Approximate values: calculated results with some random noise added.

For reference, the approximate r2SCAN (VASP, unrelaxed) shift of the electron barrier for the sulfur dopant occupying the silicon position next to 3 Ge and 1 Si (site 1) within amorphous Ti₀.₅₀(Si,Ge)0.50 in contact with Si₀.₅Ge₀.₅ (wide sample 6) is -0.37 eV.
System: cubic lanthanum phosphide (100) covered by hexagonal manganese bismuth (10-10) (remark: this method failed a lab check: a barrier's change between two metals on one substrate); functional: approximate r2SCAN+rVV10 with HSE06 band edges; hole barrier: 0.93 eV.
Turning to a nitrogen–oxygen defect pair (Nᵢ–Oᵢ) in 4H-SiC (remark: N_i–O_i can rearrange into a lower defect; the host may rearrange around N_i–O_i(+1)), the approximate HSE06 metastable transition level above valence band (+1/0) amounts to about 1.6 eV.
When a sulfur–silicon defect pair (S(O)–Si(Ga)) in monoclinic Ga₂O₃ is treated with approximate r2SCAN, the lowest energy found relative to the nearest pair (charge +1, 4.29 Å apart) is about -0.66 eV.
Note that the approximate HSE06 migration barrier (in all three dimensions) for Kᵢ diffusion in zinc-blende CdTe (q = +1) is 1.17 eV.
Note on GaAs0.4375Sb0.5625/In0.5625Al0.4375As on InP(001): electron barrier from the first layer into the second with approximate HSE06 with spin–orbit coupling is about -0.13 eV.
We report the approximate r2SCAN energy relative to the main interface site (in place of Ge, in the interior of Si0.5Ge0.5) for Mg in place of Ge or Si at the interface of Si0.5Ge0.5 on Si(001) (1.69×10¹⁴ per cm²) (remark: the alloy is an ordered stand-in) as 0.09 eV.
According to approximate HSE06, the transition level above valence band (0/-1) for a gallium–vacancy defect pair (Ga(Si)–Va(Si)) in diamond cubic Si equals about 0.78 eV.
[approximate r2SCAN] The segregation energy (from the interior of Si0.5Ge0.5) for Pb in place of Ge or Si at the interface of Si0.5Ge0.5 on Si(001) (0.84×10¹⁴ per cm²) (remark: the alloy is an ordered stand-in) is -0.01 eV.
In the case of the Si₀.₅Ge₀.₅/Si(110) heterojunction with P on an interfacial Ge or Si site (1.19 x 10^14 cm^-2) (remark: the alloy is an ordered stand-in), the partition energy (inside Si0.5Ge0.5 less inside Si) from approximate r2SCAN is about 0.1 eV.
For a carbon–titanium defect pair (C(Si)–Ti(Si)) in 4H-SiC, approximate r2SCAN gives the binding energy (positive if they attract) (C_Si(0) + Ti_Si(0) → C_Si–Ti_Si(0)) as about 0.28 eV.
For a SiH/tungsten diselenide van der Waals heterostructure (remark: this method failed a lab check: barrier for holes), approximate r2SCAN+rVV10 with HSE06 band edges gives the hole barrier from the lower sheet into the upper as 0.37 eV.
